Machine-learning estimates, not calculations

YIr₂(100) [Fd3̄m]/Pt(110) [Fm3̄m] | ML-predicted r2SCAN+rVV10 | work of separation 4.9 J/m^2
Nb₃Ge(111) [Pm3̄n]/Cu(111) [Fm3̄m] | ML-predicted r2SCAN+rVV10 | work of separation 3.2 J/m^2
BaTiF₆(101̄0) [R3̄m]/OsAl₂(001) [I4/mmm] | ML-predicted r2SCAN+rVV10 | work of separation 0.9 J/m^2
Sr(001) on CaWO4(112) (scheelite structure) | ML-predicted r2SCAN+rVV10 (remark: this method failed a lab check: a work of adhesion's change between two substrates) | work of separation 0.9 J/m^2
YNi₂(111) [Fd3̄m]/LuMg(111) [Pm3̄m] | ML-predicted r2SCAN+rVV10 | work of separation 3.5 J/m^2
ZrW₂(111) [Fd3̄m]/Mo₂GaC(0001) [P6₃/mmc] | ML-predicted r2SCAN+rVV10 | work of separation 6.6 J/m^2
TiTe₂(0001) [P3̄m1]/Ti₃O(0001) [P3̄1c] | ML-predicted r2SCAN+rVV10 | work of separation 2.2 J/m^2
Cd(0001) [P6₃/mmc]/Li₂Se(111) [Fm3̄m] | ML-predicted r2SCAN+rVV10 (remark: this method failed a lab check: work of separation) | work of separation 0.4 J/m^2